Estimates, from a fitted model

For each compound: ML-estimated volume modulus [GPa]; ML-estimated formation enthalpy [eV per atom]
LiLa₂Mn₃O₁₁ = 111 -2.39
V₈P = 191 -0.33
Cu0.04Co0.96I2O6 = 29.7 -0.58
GdCoGe₃ = 98 -0.57
ScNiO₃ = 196 -2.48
K₃Bi₂Cl₉ = 16.4 -1.56
Te₆POs₂ = 61 -0.21
dysprosium disulfide = 90 -1.96